{"formula": "Sr4HfSnS2O12", "sg": "C2/c", "xc": "ML-r2SCAN meta-GGA", "average electron effective mass [m0]": 1.0}
{"formula": "LaInTe3", "sg": "Pnma", "xc": "ML-r2SCAN meta-GGA", "average electron effective mass [m0]": 0.5}
{"formula": "K2CeMgTe4", "sg": "P2/m", "xc": "ML-r2SCAN+rVV10", "average electron effective mass [m0]": 34}
{"formula": "KCrHfS4", "sg": "P2/m", "xc": "ML-r2SCAN+rVV10", "average electron effective mass [m0]": 0.9}
{"formula": "indium oxide hydroxide", "sg": "Pmn21", "xc": "ML-r2SCAN+rVV10", "average electron effective mass [m0]": 0.27}
{"formula": "PrCuSe2", "sg": "P21/c", "xc": "ML-r2SCAN meta-GGA", "average electron effective mass [m0]": 0.3}
{"formula": "Na3Fe2Cl9", "sg": "P-3m1", "xc": "ML-r2SCAN+U+rVV10", "average electron effective mass [m0]": 7}
{"formula": "PtAuAsS2", "sg": "Cmc21", "xc": "ML-r2SCAN, without spin-orbit coupling, over all directions", "average electron effective mass [m0]": 0.3}
{"formula": "Ba2B5O9(OH)·H2O", "sg": "P1", "xc": "ML-r2SCAN meta-GGA", "average electron effective mass [m0]": 0.6}
{"formula": "(NH4)2Cd3(SO4)3(OH)2·2H2O", "sg": "Cmc21", "xc": "ML-r2SCAN+rVV10", "average electron effective mass [m0]": 0.5}
{"formula": "C19H16FN3O", "sg": "P-1", "xc": "ML-r2SCAN+rVV10", "average electron effective mass [m0]": 7}
{"formula": "RbCeAt4", "sg": "C2/m", "xc": "ML-r2SCAN+rVV10", "average electron effective mass [m0]": 34}